Surrogate-model predictions

- Fm-3m Pd(110) on I4/mmm Gd2BiO2(001): estimated r²SCAN+rVV10 work of separation 3.8 J/m²
- Pm-3m LaZn (110)/I-42d cadmium tin arsenide (110) junction: estimated r²SCAN+rVV10 (remark: this method failed a lab check: work of separation) work of separation 1.8 J/m²
- Fm-3m zirconium nitride (100)/P2_13 PdGa (100) junction: estimated r²SCAN+rVV10 work of separation 1.9 J/m²
- P42/mnm CrO2(100) on Fm-3m YSe(100): estimated r²SCAN+rVV10 work of separation 2.8 J/m²
- Pm-3m TmIn3 (111)/Cmcm Zr3AlN (001) junction: estimated r²SCAN+rVV10 work of separation 2.6 J/m²
- Cmcm V2B3(010) on Im-3m Fe(110): estimated r²SCAN+rVV10 work of separation 5.1 J/m²
- Cmcm titanium disilicide (021)/I-42d copper aluminum diselenide (101) junction: estimated r²SCAN+rVV10 (remark: this method failed a lab check: work of separation) work of separation 1 J/m²
- P21/c Pt5Se4(001) on Pm-3n Cr3Si(100): estimated r²SCAN+rVV10 work of separation 2.9 J/m²
- P4/mmm TiAlN2 (001) [rock salt (100)]/I-42d cadmium tin phosphide (100) junction: estimated r²SCAN+rVV10 (remark: this method failed a lab check: work of separation) work of separation 1.2 J/m²
- I-43d yttrium sesquicarbide (110)/Pa-3 magnesium ditelluride (110) junction: estimated r²SCAN+rVV10 (remark: this method failed a lab check: work of separation) work of separation 2.1 J/m²
- P2_1/m Ir4Si5 (10-1)/Fd-3m NdMg2 (111) junction: estimated r²SCAN+rVV10 work of separation 3.1 J/m²
- Cmcm CrB(021) on I4/mmm Dy2O2Te(101): estimated r²SCAN+rVV10 (remark: this method failed a lab check: work of separation) work of separation 2.2 J/m²